According to ML-r2SCAN, the InGaSb2(11-26) surface in R3m, no. 160 has a surface energy per unit area of 0.54 J/m2. At the ML-r2SCAN level, Ba4InSn in C2/c, no. 15 shows a predicted band gap of 0.00 eV.